| compound | symmetry | case | theory | remark | result |
|---|---|---|---|---|---|
| CdFr2Se2 | #11 | interstitial Cd (Cd_i) | ML-HSE06 | further charges may be stable | donor level (+/0) above E_v 1.57 eV |
| YFBi | #186 | - | ML-r2SCAN+rVV10 | - | bulk elastic modulus 59 GPa |
| melt-quenched amorphous silicon hafnium oxynitride (Hf/(Si+Hf) = 0.3, N/(N+O) = 0.3) | - | - | ML-r2SCAN | a learned potential made the glass | low-frequency dielectric constant 8.8 |
| (001)-oriented Al3Si surface | #63 | - | ML-r2SCAN | - | γ_surf 0.88 J/m² |